Surrogate-model predictions for real and hypothetical materials (not simulated directly):

With ML-r2SCAN+rVV10, we obtain for 1L-PbI2 on a Mo(110) electrode a work of adhesion W_adh for rigid separation of 2.13 J/m^2.

Calculations on amorphous Sc53Si47 oxynitride with 20% N with ML-r2SCAN meta-GGA (remark: a learned potential made the glass) yield an estimated band gap (tail states included) of 3.33 eV.

With ML-r2SCAN meta-GGA, we obtain for the V_Ni^0 defect in tetragonal MnNi2Pt [P4/mmm] (μ_Ni at the Ni-rich limit) an E_f of 1.71 eV.

Calculations on a (10-12)-oriented surface of hexagonal PbZn2O4 [P6_3/mcm] with ML-r2SCAN meta-GGA yield a surface energy of 0.94 J/m^2.